# Predictions of a model fitted to DFT for known or invented materials

ML-r2SCAN+rVV10 predicts that C22H26N4Fe2S2 [P-1] has an effective mass of holes of 16.4 m₀.